Estimates, from a fitted model

# ML-estimated melting point [K]
GdNd2 | 1300
KGaS2 (potassium thiogallate) | 1200
Ca-Pt compound CaPt3 | 2000
TlS3 | 640
Hf2B | 2400
Sc4Si3 | 1900
TlPbCl3 (thallium lead trichloride) | 630
potassium indium selenide K3InSe3 [R3m] | 1000
Cs3LaF6 [Fm-3m] | 1200
PrAlLa | 1200
Te0.5Se0.5I4 | 460
As3CdNaSbTb3 | 1600
platinum iridium antimonide Pt2IrSb | 1600
calcium magnesium phosphide CaMg2P2 | 1800
B3F15K4Pb | 680
rubidium cobalt arsenide RbCo2As2 [I4/mmm] | 1300
zinc indium gallium sulfide ZnInGaS4 | 1400
Br7H3Sr5 | 1000
copper calcium tin oxide Cu2CaSnO4 [I-42m] | 1400
silver mercury chloride Ag3HgCl5 | 610
La-Ru-Al compound La10RuAl3 | 1100
In-Rh compound InRh7 | 2000
Mg-Ag compound Mg2Ag | 860
ScCoO3 | 2000